ordered Al0.5Ga0.5N2 in Fmmm, (101) face / ML-RPBE / RPBE-calculated adsorption energy E_ads for NH: 0.93 eV
CsClO4 (cesium perchlorate) in F-43m / ML-r²SCAN / E_form: -0.64 eV/atom
ZrNi2Al5 in I4/mmm, (114) surface / an ML model of the study of adsorption in HSE06 (starting from r2SCAN+rVV10's structures) / CO adsorption energy (HSE06): -1.91 eV
Y3Sc2ReSi4C2 in I4/mmm / ML-r²SCAN / compression modulus: 119 GPa